Values estimated by a neural network for materials that may not exist (not first-principles results):

crystal; method; remark; elastic modulus (E) [GPa]
amorphous aluminum silicon boron oxynitride (Al0.55Si0.33B0.12O0.976N0.459); ML-r²SCAN+rVV10; a learned potential made the glass; 151
amorphous Sc0.82B0.18 alloy; ML-DFT-r2SCAN; "a learned potential made the glass; the modulus is about 15% above a fully relaxed glass's"; 60
amorphous Al70Ti22La8 oxide; ML-r²SCAN+rVV10; a learned potential made the glass; 139
a-La0.83Zn0.1Ta0.07Ox; ML-r²SCAN+rVV10; a learned potential made the glass; 80